# Approximate values from a learned model for real and hypothetical materials

| crystal | space group | functional | result |
|---|---|---|---|
| monoclinic RaSn₂Cl₆ | C2/m, no. 12 | ML-r²SCAN+rVV10 | hole mass 1.96 m_e |
| CdZnTe₂(001) with a ScCo overlayer | - | ML-r2SCAN meta-GGA | interface energy 0.11 J/m² |